Formula & Functional & Remark & φBp [eV] \\
\hline
Cu2S(100) covered by ThRh3(111) & ML-r²SCAN+rVV10 with HSE06 band edges & this method failed a lab check & 0.94 \\
Pm-3m MgPd(100) on R-3m CuCrO2(1-102) & ML-r²SCAN+rVV10 with HSE06 band edges & this method failed a lab check & 1.70 \\
Fm-3m LaMg3(100) on R-3m MgB9N(0001) & ML-r²SCAN+rVV10 with HSE06 band edges & this method failed a lab check & 1.50 \\
Fm-3m TiN(100) on I41/amd HfSiO4(100) & ML-r²SCAN+rVV10 with HSE06 band edges & this method failed a lab check & 5.57 \\
Bi2Se3(0001) covered by CoPt(100), fit 2 & ML-r²SCAN+rVV10 with HSE06 band edges & this method failed a lab check & 0.87 \\
BaTe2(112) covered by Nb(110) & ML-r²SCAN+rVV10 with HSE06 band edges & this method failed a lab check & 0.50 \\
P63/mmc AuSn(10-11) on P63mc AlN(10-10) & ML-r²SCAN+rVV10 with HSE06 band edges & this method failed a lab check & 2.72 \\
Bi2Al4O9(100) covered by TaS2(0001) & ML-r²SCAN+rVV10 with HSE06 band edges & this method failed a lab check & 0.75 \\
Cu2ZnGeSe4(103) covered by TaN(10-10) [P-62m] & ML-r²SCAN+rVV10 with HSE06 band edges & this method failed a lab check & 0.53 \\
CaF2(111) covered by TaO2(100) & ML-r²SCAN+rVV10 with HSE06 band edges & this method failed a lab check & 6.93 \\
Pm-3m Cu3Au(110) on P212121 Rb2S5(001) & ML-r²SCAN+rVV10 with HSE06 band edges & this method failed a lab check & 1.51 \\
BaSb2O6(10-11) covered by V2GaC(0001) & ML-r²SCAN+rVV10 with HSE06 band edges & this method failed a lab check & 4.43 \\